Q: What does ML-DD-RSH-CAM give for monoclinic Tl4OIBr (space group P2_1/m)?
A: The predicted bandgap is 2.41 eV.